Estimated by a model fitted to DFT

ML-predicted r2SCAN+rVV10 run on film of Ta2B(101) on Hf(10-11) finished: W_sep = 4.34 J m⁻²
ML-predicted r2SCAN+rVV10 run on film of HfS3(001) on AlN(11-20) finished: W_sep = 0.41 J m⁻²
ML-predicted r2SCAN+rVV10 run on film of PbTe(111) on Pr2O2Te(101) finished: W_sep = 0.58 J m⁻²
ML-predicted r2SCAN+rVV10 run on Fm-3m Pd(100) on Cmcm ScGe(001) finished: W_sep = 3.93 J m⁻²
ML-predicted r2SCAN+rVV10 run on film of LaMg2(110) on Sn(100) finished: W_sep = 2.06 J m⁻²
ML-predicted r2SCAN+rVV10 run on R-3 Ba2BiSbO6(01-12) on R-3m RbSmO2(0001) finished: W_sep = 0.78 J m⁻²
ML-predicted r2SCAN+rVV10 run on Pm-3m ThRh3(100) on Cmcm YSi(010) finished: W_sep = 3.74 J m⁻²
ML-predicted r2SCAN+rVV10 run on Im-3m Li(100) on Fm-3m Na2S(110) (remark: this method failed a lab check: work of separation) finished: W_sep = 0.59 J m⁻²